Likewise, Cd0.54Hg0.46Se possesses an ML-estimated fundamental band gap of 0.64 eV.

Likewise, KIn(SO3)2 possesses an ML-estimated fundamental band gap of 4.87 eV.